Estimates only: a machine-learned model predicted what each named method would give, and no value below is a calculation or measurement. Some random noise has been added.

Turning to W(110) deposited over O at 3.7 atoms per nm² on MoSi2(101) (molybdenum disilicide structure) (remark: not checked against measurements), the ML-predicted r2SCAN impurity-modified work of separation amounts to 2.6 J/m2.
Density functional theory with ML-predicted r2SCAN puts the film-substrate work of separation (including relaxation, with the impurity remaining on the surface where it is more stable) for a layer of Cr(110) on a substrate of Ta-ended tungsten carbide-type TaN(0001) with 1.0e15 atoms/cm² of Si sandwiched between them (remark: not checked against measurements) at 4.2 J/m2.
The ML-predicted r2SCAN+rVV10 functional places the work of separation after relaxation for the Mg(0001)/MgO(001) (rock salt structure) stack with 5.2 atoms/nm² of F between the layers (remark: this method failed a lab check: a work of adhesion's change between two substrates) at 0.62 J/m².
Using ML-predicted r2SCAN, we find that the relaxed adhesion energy (work per area to split the interface, minimized over which surface keeps the impurity) for the Nb(110)-on-anti-rutile-type Ti2N(111) interface carrying Zr impurities at 7.8e14 cm⁻² (remark: not checked against measurements) is 2.41 J/m².
In this work, the work of separation after relaxation for the TiN(001)/Mo-ended A15-type Mo3Si(110) junction incorporating 12.9 atoms/nm² of Ti (remark: not checked against measurements) at the ML-predicted r2SCAN level is 1.92 J/m².
The ML-predicted r2SCAN+rVV10 functional places the interfacial work of separation for CrB-type TaB(111) covered first with O at a dose of 9.0e14 cm^-2 and then with NiAl(110) (remark: this method has passed no lab check, and failed one on pairs that react) at about 1.5 J/m².
Going by ML-predicted r2SCAN, the work of adhesion (energy per area to part the interface into relaxed surfaces, leaving the impurity where the energy is lower) for an interface holding Mn at a dose of 8.1e14 cm^-2 between Bi(0001) and ZrO2(101) (tetragonal zirconia structure) (remark: not checked against measurements) should be 0.8 J/m2.
Density functional theory with ML-predicted r2SCAN+rVV10 puts the separation energy per unit area (after relaxation, impurity kept on the side that minimizes the energy) for the Au(111)/MoB(112) (α-MoB structure) junction incorporating an amount of B equivalent to 0.69 ML (remark: this method has passed no lab check, and failed one on pairs that react) at 2.27 J/m2.
Note on the Cu(001)/V2C(111) (ζ-Fe2N structure) stack with S at a coverage of 1/4 ML between the layers (remark: this method has passed no lab check, and failed one on pairs that react): work of separation (relaxed, with the impurity staying on whichever surface gives the lower energy) with ML-predicted r2SCAN+rVV10 is 1.6 J/m2.
Density functional theory with ML-predicted r2SCAN puts the relaxed interfacial work of separation for Au(111) on HfO2(-111) (baddeleyite structure) with O at an areal density of 11.5 nm^-2 trapped beneath the film (remark: not checked against measurements) at 0.6 J/m2.
Turning to NiAl(110) in contact with rock salt-type HfN(001) across an interface containing B at a coverage of 0.75 ML (remark: this method has passed no lab check, and failed one on pairs that react), the ML-predicted r2SCAN+rVV10 relaxed interfacial work of separation amounts to 3.2 J/m².
For a layer of Al3Sc(111) on a substrate of WSi-ended W5Si3(110) (W5Si3 structure) with a sheet density of 1.1e15 P atoms per cm² sandwiched between them (remark: not checked against measurements), the work of separation expected from ML-predicted r2SCAN is about 1.3 J/m².
With the ML-predicted r2SCAN+rVV10 functional, the separation energy per unit area (after relaxation, impurity kept on the side that minimizes the energy) for a film of Au(001) on NiGe(011) (MnP structure) with 5.6e14 atoms/cm² of N at the interface (remark: this method has passed no lab check, and failed one on pairs that react) works out to 1.70 J/m2.
In the ML-predicted r2SCAN description of the Bi(0001)/baddeleyite-type ZrO2(001) interface with 12.1 Cl atoms per square nanometre (remark: not checked against measurements), the relaxed film-substrate work of separation is 0.09 J/m².
For an overlayer of Ir(001) on TiO2-ended BaTiO3(001) (cubic perovskite structure) with Zr impurities at 3.2e14 cm⁻² at the buried interface (remark: this method failed a lab check: a work of adhesion's change between two substrates), the film-substrate work of separation (including relaxation, with the impurity remaining on the surface where it is more stable) expected from ML-predicted r2SCAN+rVV10 is about 3.24 J/m².
The value we adopt for the ML-predicted r2SCAN relaxed separation energy per unit area of ZrC(110) (rock salt structure) coated with Mo(110), with 3.2e14 C atoms per square centimetre at the boundary (remark: not checked against measurements) is 3.27 J/m².
We report the ML-predicted r2SCAN work of separation for the Pt(001)/monoclinic tungsten trioxide-type WO3(010) boundary decorated with B at an areal density of 10.8 nm^-2 (remark: not checked against measurements) as about 1.0 J/m2.
The predicted relaxed adhesion energy (work per area to split the interface, minimized over which surface keeps the impurity) for an interface holding 2.9 atoms/nm² of Mn between Ir(001) and zabuyelite-type Li2CO3(001) (remark: this method failed a lab check: a work of adhesion's change between two substrates), using ML-predicted r2SCAN+rVV10, is 1.1 J/m².
